Rough figures, taken from calculations and perturbed at random.

We consider aluminum interstitial migration in indium phosphide (triply positive), for which the approximate HSE06 ΔE_m for 3D migration is about 1.66 eV.
For TiRu(100) [Pm3̄m] grown on Ca₄Bi₂O(001) [I4/mmm] (remark: this method failed a lab check: work of separation), approximate r2SCAN+rVV10 gives the work of separation (WoS) as about 1.91 J/m2.
In approximate r2SCAN, the metastable (-1/-2) CTL above the VBM associated with the Ta_Hf–V_Hf center in HZO (Pc, alloy in an ordered configuration) is 0.85 eV.
In approximate r2SCAN+rVV10, the work of separation (WoS) associated with C2/m Al2O3(100) on Pnma PrScO3(101) is about 1.77 J/m2.
